In place of calculations or measurements, all entries below give a machine-learned model's estimate of what the named method would yield. Some random noise has been added.

System: Os (0001) in contact with Pd2Si (11-21) across an interface containing Cl at an areal density of 3.8 nm^-2 (remark: this method has passed no lab check, and failed one on pairs that react); functional: ML-r2SCAN+rVV10; relaxed work of adhesion: 1.73 J/m².
This section concerns Cd on In's site next to Pd on In's site in zinc-blende InP (F-43m), whose association energy (neutral defects, positive = bound) in ML-HSE06 is 0.2 eV.
ML-HSE06 predicts the binding energy (drop in energy from two distant neutral defects to one neutral pair) for an adsorbed Al atom taken up by an empty Mo lattice site in 1L MoSe2 to be about 4.45 eV.
For Be on the Si sublattice sitting between the ZrAg film and the Si (001) surface (remark: an idealized interface), the solute segregation energy (energy with the dopant at its preferred interface site less that with it in the semiconductor) expected from ML-r2SCAN is -1.9 eV.
Using ML-HSE06, we find that the binding energy (positive if bound) for neutral defects for Sr incorporated on the B sublattice paired with C in an interstitial position (Sr_{B}–Cᵢ) in hexagonal BN is 4.5 eV.
[ML-r2SCAN] The segregation energy (negative when the best interface site is more stable than a site inside the semiconductor) for the Sb-on-Ge substitution at the interface of Au on Ge (001) (remark: an idealized interface) is -1.29 eV.
The table lists the ML-r2SCAN dopant segregation energy (best interface site relative to the semiconductor interior, negative if the interface is preferred) for an interstitial Nb atom at an interface site in the Pd/Si (111) stack (remark: an idealized interface) as about -2.2 eV.
[ML-r2SCAN] The relaxed film-substrate work of separation for the Zr (0001)/Sc2O3 (110) junction incorporating an amount of Cl equivalent to 0.20 ML (remark: not checked against measurements) is about 1.3 J/m².
According to ML-r2SCAN, the energy of segregation (dopant at the optimal interface site minus dopant in the semiconductor) for one Ga atom in place of a host Si atom at the junction of VRh (relaxed from COD 1523175) and Si (001) (remark: an idealized interface) equals -1.2 eV.
Result for LaAlO3 (10-10) covered first with 1/2 ML of Cl and then with NiAl (110) (remark: not checked against measurements), ML-r2SCAN level, relaxed separation work (lower of the values for leaving the impurity on the film or on the substrate): about 0.2 J/m².
For Re_Ge–Bi_Si in zinc-blende Si0.5Ge0.5 (compositionally ordered alloy), the ML-HSE06 binding energy (positive if they attract) (between neutral defects) is 1.15 eV.
For a layer of Au (111) on a substrate of polar orthorhombic hafnia-type ZrO2 (110) with 2/3 ML of H sandwiched between them (remark: this method failed a lab check: a work of adhesion's change between two substrates), the ML-r2SCAN+rVV10 interfacial work of separation (both surfaces relaxed, impurity retained by the one that binds it more strongly) is 0.76 J/m².
Estimated total binding energy for a complex of one vacancy and two Ge and two Mg on adjoining lattice sites in diamond cubic silicon (remark: all defects neutral) (ML-HSE06): 5.24 eV.
For the binding energy (energy released when two neutral defects form a neutral pair) of an extra Au atom on the monolayer and an adsorbed F atom in adjacent positions in the 1L WSe2 lattice, ML-HSE06 yields 2.9 eV.
As for Be occupying one Ge site at the interface that Ge (001) forms with Mg (remark: an idealized interface), the best-site segregation energy with ML-r2SCAN comes out at -0.36 eV.
For a Ni$_{i}$-Be$_{Ga}$ pair in zinc blende gallium antimonide (F$\bar{4}$3m), ML-HSE06 gives the E$_{bind}$ (isolated defects minus complex) for neutral pair from neutral constituents as 1.0 eV.
The entry for CuAl on Si (001) with Cl at an interstitial site at the interface (remark: an idealized interface) records the ML-r2SCAN dopant segregation energy (positive if the dopant prefers the semiconductor interior to every interface site) as about -2.1 eV.
